Surrogate-model predictions

Within ML-predicted HSE06, the Lu$_\text{Hf}$-Co$_\text{i}$ complex in m-hafnium dioxide is found to have a binding energy (positive if they attract) (Fermi level at the conduction band's bottom) of 0.02 eV.

Within ML-predicted HSE06, the Ga$_\text{Zr}$-Ta$_\text{Zr}$ complex in zircon (ZrSiO$_4$) is found to have a binding energy (positive if they attract) (Ga_Zr(-1) + Ta_Zr(+1) → Ga_Zr–Ta_Zr(0)) of 0.4 eV.